Machine-learning estimates, not calculations

ML-estimated r2SCAN run on monoclinic ZrO2, Zn_i, q = 0 finished: migration enthalpy = 2.2 eV
ML-r2SCAN run on CdTe in F-43m, migration of interstitial tantalum, zinc-blende, charge 0 finished: migration barrier = 1.11 eV
ML-r2SCAN run on silicon, vacancy-assisted B on Si sites (with V_Si) carrying total charge -2 finished: migration barrier = 2.2 eV
surrogate HSE06 run on YOF in R-3m, migration of interstitial S, rhombohedral, charge +2 finished: migration enthalpy = 1.54 eV
ML-HSE06 run on WS2, Cl_i, q = -1, bulk 2H finished: migration enthalpy = 1.1 eV
estimated r2SCAN run on rock-salt ZrN, vacancy-mediated Ba_N (V_N partner) finished: hopping barrier for long-range diffusion = 3.5 eV
ML-estimated r2SCAN run on 4H-SiC, Nb interstitial in the +1 charge state finished: activation energy for migration = 2.73 eV
surrogate HSE06 run on C, -2 state of H_C with a neighbouring V_C, diamond-cubic finished: diffusion barrier = 3.9 eV
ML-r2SCAN run on In2O3 in Ia-3, vacancy-mediated N_O (V_O partner) [-1], bixbyite finished: diffusion barrier = 2.29 eV
ML-estimated r2SCAN run on Ag in Fm-3m, Cu migration by the vacancy mechanism, fcc, on Ag's site, paired with a vacancy of Ag finished: rate-limiting migration barrier = 0.62 eV
estimated r2SCAN run on bcc Nb, Sn_Nb bound to a nearest-neighbour Nb vacancy finished: hopping barrier for long-range diffusion = 1.08 eV
ML-predicted r2SCAN run on Ga2O3, Ta on interstitial sites in the +2 charge state, β-phase finished: migration enthalpy = 1.16 eV